Formula; Functional; Remark; Result
amorphous Dy0.8Ba0.2O1.4 on 4H-SiC; ML-r2SCAN with hybrid band edges; "a learned potential made the glass; this method failed a lab check; 4f levels left out"; conduction band offset (Dy0.8Ba0.2O1.4 relative to 4H-SiC) -0.28 eV
a-Fe2O3 on top of SiGe; ML-r2SCAN with hybrid band edges; "a learned potential made the glass; this method failed a lab check"; conduction band offset (Fe2O3 relative to SiGe) 0.81 eV
a-Sc2Ca2O5 on top of GaN; ML-r2SCAN with hybrid band edges; "a learned potential made the glass; this method failed a lab check"; conduction band offset (Sc2Ca2O5 relative to GaN) 1.58 eV
a-Sr0.8Ga0.2O1.1 on top of GaSb; ML-r2SCAN with hybrid band edges; "a learned potential made the glass; this method failed a lab check"; conduction band offset (Sr0.8Ga0.2O1.1 relative to GaSb) 1.48 eV
amorphous Be0.5Hf0.5O1.29N0.14 on Si; ML-r2SCAN with hybrid band edges; "a learned potential made the glass; this method failed a lab check"; conduction band offset (Be0.5Hf0.5O1.29N0.14 relative to Si) 1.64 eV
a-Zr0.6Si0.4O2 on top of InGaAs2; ML-r2SCAN with hybrid band edges; "a learned potential made the glass; this method failed a lab check"; conduction band offset (Zr0.6Si0.4O2 relative to InGaAs2) 3.05 eV
a-La0.7Ga0.3O1.5 on top of 4H-SiC; ML-r2SCAN with hybrid band edges; "a learned potential made the glass; this method failed a lab check"; conduction band offset (La0.7Ga0.3O1.5 relative to 4H-SiC) 0.18 eV
a-Zr0.7Ge0.3O2 on top of GaN; ML-r2SCAN with hybrid band edges; "a learned potential made the glass; this method failed a lab check"; conduction band offset (Zr0.7Ge0.3O2 relative to GaN) 1.57 eV
a-Ti0.9Si0.1O1.71P0.19 on top of SiGe; ML-r2SCAN with hybrid band edges; "a learned potential made the glass; this method failed a lab check"; conduction band offset (Ti0.9Si0.1O1.71P0.19 relative to SiGe) 0.87 eV
a-Lu0.6Si0.4O1.03N0.44 on top of GaN; ML-r2SCAN with hybrid band edges; "a learned potential made the glass; this method failed a lab check"; conduction band offset (Lu0.6Si0.4O1.03N0.44 relative to GaN) 1.92 eV
a-B0.7La0.3O1.09N0.27 on top of Si3Ge; ML-r2SCAN with hybrid band edges; "a learned potential made the glass; this method failed a lab check"; conduction band offset (B0.7La0.3O1.09N0.27 relative to Si3Ge) 2.63 eV
amorphous La0.9Al0.1O1.09N0.27 on 4H-SiC; ML-r2SCAN with hybrid band edges; "a learned potential made the glass; this method failed a lab check"; conduction band offset (La0.9Al0.1O1.09N0.27 relative to 4H-SiC) -0.07 eV